Machine-learning estimates, not calculations

Task: estimate the ML-predicted HSE06 result for one K atom in place of a host Hf atom directly beside As substituting for O in monoclinic HfO2 (remark: shallow levels aren't counted).
Answer: ε(+2/0) referenced to the valence band edge 2.47 eV